Estimated by a model fitted to DFT

Q: What does estimated r2SCAN+rVV10 give for a ZnSe (110)/KI (110) junction?
A: The work of separation is 0.3 J/m².

Task: estimate the estimated r2SCAN+rVV10 result for a Mo3Ge (100)/SrAg5 (0001) junction.
Answer: work of separation 2.5 J/m²

Q: What does estimated r2SCAN+rVV10 give for a BaPd (010)/Pt (111) junction?
A: The work of separation is 2.4 J/m².

Task: estimate the estimated r2SCAN+rVV10 result for the MgWO4 (010)/CoAl (110) interface (remark: this method failed a lab check: a work of adhesion's change between two substrates).
Answer: work of separation 0.8 J/m²

Q: What does estimated r2SCAN+rVV10 give for the TiAl-terminated Ti3AlN (111)/K (110) interface (remark: this method has passed no lab check, and failed one on pairs that react)?
A: The work of separation is 1 J/m².

Task: estimate the estimated r2SCAN+rVV10 result for a NbAu2 (10-11)/Mo2B (211) junction.
Answer: work of separation 4.1 J/m²

Q: What does estimated r2SCAN+rVV10 give for a Ta2C (0001)/IrO2 (100) junction?
A: The work of separation is 5.6 J/m².

Q: What does estimated r2SCAN+rVV10 give for a TaIr3 (111)/Zn2V2O7 (110) junction (remark: this method failed a lab check: work of separation)?
A: The work of separation is 1.7 J/m².

Task: estimate the estimated r2SCAN+rVV10 result for a FeNi (001)/Mo3Si (110) junction.
Answer: work of separation 5 J/m²

Task: estimate the estimated r2SCAN+rVV10 result for a B6P (10-11)/Ag2SeO4 (011) junction.
Answer: work of separation 2.3 J/m²

Task: estimate the estimated r2SCAN+rVV10 result for a body-centered cubic W (110)/HfSi (001) junction.
Answer: work of separation 4 J/m²

Task: estimate the estimated r2SCAN+rVV10 result for a GaSb (100)/Ca4As2O (001) junction.
Answer: work of separation 0.8 J/m²

Q: What does estimated r2SCAN+rVV10 give for a MoP2 (111)/Si (111) junction (remark: this method failed a lab check: work of separation)?
A: The work of separation is 2.3 J/m².

Task: estimate the estimated r2SCAN+rVV10 result for a WSi2 (001)/HoMg (100) junction.
Answer: work of separation 3.5 J/m²

Q: What does estimated r2SCAN+rVV10 give for a LaZn5 (11-21)/Si2N2O (110) junction (remark: this method failed a lab check: work of separation)?
A: The work of separation is 2.2 J/m².

Q: What does estimated r2SCAN+rVV10 give for a Hf2Si (101)/TaRu (110) junction?
A: The work of separation is 4.7 J/m².